These calculated values have been blurred a little, so none is exact.

The predicted conduction band offset of In0.125Al0.625Ga0.25N with respect to Al0.1875Ga0.8125N for the Al0.1875Ga0.8125N/In0.125Al0.625Ga0.25N heterojunction, (0001) orientation, at the in-plane lattice constant of GaN, using approximate HSE06+SOC, is 0.1 eV.
The partitioning energy (bulk Si minus bulk Si0.75Ge0.25) obtained with approximate DFT-r2SCAN for the Cl interstitial at the interface between the Si layer and the underlying Si0.75Ge0.25(001) (incorporated dose: 1.66x10^14 at/cm2) (remark: the alloy is an ordered stand-in) is -0.01 eV.
The approximate r2SCAN with HSE06 band edges result for the p-type Schottky barrier height of TaC on GaAs(110) (remark: this method failed a lab check: a barrier's change between two contacts on one III–V crystal; this method failed a lab check: a barrier's change between two nitrides or other such compounds on Si or Ge) is about 0.97 eV.
Density functional theory with approximate HSE06+SOC puts the valence band offset of AlP with respect to AlAs0.375P0.625 for the AlP/AlAs0.375P0.625 heterojunction, (001) orientation, at the in-plane lattice constant of AlAs0.375P0.625 at -0.13 eV.
For Al- or In-site Ga at the In0.5Al0.5As-on-InP(001) interface (incorporated dose: 1.43x10^14 at/cm2), the band offset shift (In0.5Al0.5As − InP) at the approximate DFT-r2SCAN level of theory is about -0.01 eV.
Our approximate DFT-HSE06 estimate of the migration energy along [0 0 1] for migration of the As_N–V_N pair in hexagonal Si3N4 (#176, β-phase, charge state +1) is 4.7 eV.
The entry for monolayer TiS3 on Ca2N (remark: the sheet didn't stay whole) records the approximate r2SCAN+rVV10 energy per unit area to separate the interface into unrelaxed slabs as 2.69 J m⁻².
With exchange and correlation described by approximate DFT-HSE06, the pair binding energy (EF at midgap, positive = bound) for an oxygen–silicon divacancy (VO–VSi) in zircon-type ZrSiO4 (remark: v_O–v_Si can rearrange into a lower defect; v_Si can rearrange into a lower defect) is 5.99 eV.
For a N-vacancy complex (NGe–VGe) in diamond-cubic Ge (#227), the approximate DFT-HSE06 pair binding energy (neutral defects, positive = bound) is 2.0 eV.
In the case of the In0.25Ga0.75N/GaN(0001) heterojunction with an interfacial As_N defect (incorporated dose: 0.71x10^14 at/cm2), the E_seg (relative to bulk GaN) from approximate DFT-r2SCAN is about -0.54 eV.
Property: work per unit area to separate the interface without relaxation; system: largely disordered Sc3Os/amorphous ZrO2, with 4.5 interfacial O atoms per nm² (remark: a learned potential made the glass); approximate DFT-r2SCAN value: about 4.8 J m⁻².
Applied to the Hf–In complex (HfGa–InGa) in beta-Ga2O3, approximate DFT-HSE06 gives the pair binding energy (neutral defects, positive = bound) as about 0.2 eV.
The work of separation W_sep that approximate r2SCAN+rVV10 assigns to cubic Pt(111) deposited on cubic ScNi2(111) is about 5.71 J m⁻².
Estimated segregation energy at the most favorable site for Mg dissolved in Ta at 850 K (approximate DFT-r2SCAN): -0.29 eV.
For an oxygen–tin divacancy (VO–VSn) in cassiterite (SnO2) (remark: v_O–v_Sn can rearrange into a lower defect; v_Sn can rearrange into a lower defect), the approximate DFT-r2SCAN pair binding energy (V_O⁺ + V_Sn³⁻ → (V_O–V_Sn)²⁻, positive = bound) is 4.93 eV.
